# ML estimates for real and hypothetical materials (not calculations)

The (001) surface of Zn2OSe (space group I-42d) (from the bulk band edges) was studied in ML-HSE, where its ionization potential equals 6.0 eV.
Within ML-r²SCAN+rVV10 with HSE06 band edges, the point defect Sb_Te in K2Te (space group Fm-3m) (remark: further charges may be stable) is found to have a transition level above valence band (0/-1) of 2.0 eV.
The point defect Bi_S in Bi2S3 (space group P21/c) was studied in ML-HSE (remark: further charges may be stable), where its transition level above valence band (0/-1) equals 1.1 eV.
Si on P's site in ZnSnAsP (space group I212121) was studied in ML-HSE (remark: further charges may be stable), where its transition level above valence band (0/-1) equals 0.1 eV.
GaSn2TiN4 (space group R-3m) was studied in ML-r²SCAN, where its formation energy equals -0.3 eV per atom.
ordered Al0.5In0.75Ga0.75O3 (space group Cmc21) was studied in ML-r²SCAN, where its electronic permittivity by r2SCAN equals 3.8.
O migration by the vacancy mechanism in Li2MnTiO4 (space group P4122) (charge: -2, path: the easiest) was studied in ML-r²SCAN on a learned potential's paths, where its migration barrier equals 0.7 eV.
Within ML-r²SCAN+rVV10, cubic YB12(110) on cubic TiN(100) (remark: this method failed a lab check) is found to have a work of separation of 2.2 J/m².
Within an ML model of a dielectric-dependent hybrid + SOC, the BaSnO3/LaScO3 heterojunction on BiLuO3(001) (remark: this method failed a lab check) is found to have a hole barrier from the first layer into the second of -0.5 eV.
Within ML-r²SCAN+rVV10, P63/mcm Zr5Al3C(10-10) on P4/mmm TiAl(110) (remark: this method failed a lab check) is found to have a work of separation of 3.0 J/m².
Within ML-r²SCAN, one beryllium and one titanium atom with their lattice sites swapped in BeTiO3 (space group I4/m) (charge: 0) is found to have an energy to exchange two nearby atoms of 1.4 eV.
Within ML-r²SCAN, BeSiP2 (space group C2) is found to have a shear modulus of 75 GPa.
Within ML-r²SCAN, La8PdAl3 (space group Cmc21) is found to have a plasma frequency of 1.7 eV.
The (110) surface plane of FeO2 (space group P4/ncc) (from the bulk band edges) was studied in ML-r²SCAN+U, where its ionization potential equals 7.3 eV.
Interstitial H in K3RbPt2C8O8 (space group Imma) was studied in ML-DD-RSH-CAM (remark: further charges may be stable), where its transition level above valence band (0/-1) equals 3.5 eV.
The (021) surface plane of C10H14CdN4Te4 (space group P-1) (from the bulk band edges) was studied in ML-HSE, where its ionization potential equals 5.3 eV.